# Machine-learning estimates for materials that may not exist (not first-principles results)

Calculations on MoPdNb$_{4}$ [C2/m, No. 12] with ML-r2SCAN yield a bare plasma frequency ω$_{pl}$ of 4.71 eV.